Estimated by a model fitted to DFT

Within ML-predicted r2SCAN+rVV10, SnO2(110)/MgS(100) is found to have an interfacial work of separation of 0.84 J m⁻².

Mo2GaC(0001)/Th3N4(0001) was studied in ML-predicted r2SCAN+rVV10 (remark: this method failed a lab check: work of separation), where its interfacial work of separation equals 3.19 J m⁻².